Estimated by a model fitted to DFT

ML-estimated r2SCAN+rVV10 run on SnO (001) with a BaNb₄O₆ (001) overlayer (remark: this method failed a lab check: work of separation) finished: work of interfacial separation = 0.6 J m⁻²
ML-estimated r2SCAN+rVV10 run on LiPb (011̄2) with a Ta (110) overlayer finished: work of interfacial separation = 2.1 J m⁻²
ML-estimated r2SCAN+rVV10 run on Sc₂Se₃ (001) with a SnO (001) overlayer finished: work of interfacial separation = 0.4 J m⁻²
ML-estimated r2SCAN+rVV10 run on Pm-3m NbO(100) on F-43m NbRuSb(100) (remark: this method failed a lab check: work of separation) finished: work of interfacial separation = 3.3 J m⁻²